Rough figures, taken from calculations and perturbed at random.

The approximate DFT-r2SCAN value of the transition level above valence band (-1/-2) for the complex formed by La at the Zr position and a missing O atom in monoclinic zirconium dioxide is 4.04 eV.
As for interstitial C next to interstitial F in 4H-SiC (P63mc) (remark: the host may rearrange around C_i–F_i(0)), the transition level above valence band (0/-1) with approximate DFT-HSE06 comes out at 2.89 eV.
Next is the complex formed by a missing Al atom and H at an interstitial site in corundum (aluminum oxide) (remark: the host may rearrange around v_Al–H_i(+1)), where approximate PBE0 puts the transition level above valence band (+1/0) at 1.2 eV.
Approximate PBE0 | C on Si's site next to interstitial Li in α-quartz SiO2 (P3221) (remark: C_Si–Li_i can rearrange into a lower defect) | transition level above valence band (+1/0) | 5.88 eV
The short answer is that the approximate DFT-r2SCAN transition level above valence band (+3/+2) for the complex formed by C at the O position and Y at the Zr position in monoclinic zirconium dioxide is 1.48 eV.
Within the approximate DFT-HSE06 approximation, the transition level above valence band (+1/-1) for the complex formed by a missing O atom and H at an interstitial site in α-aluminum oxide (No. 167) (remark: the atom fills the vacancy) takes the value 7.19 eV.
The entry for the complex formed by N at the O position and Y at the Hf position in HZO (No. 7, ordered mixed crystal) records the approximate DFT-r2SCAN transition level above valence band (+3/+2) as 0.54 eV.
Note that the approximate PBE0 transition level above valence band (-1/-2) for C on O's site next to Ta on Zr's site in monoclinic ZrO2 (P21/c) (remark: at or just beyond a band edge in HSE06) is about 5.91 eV.
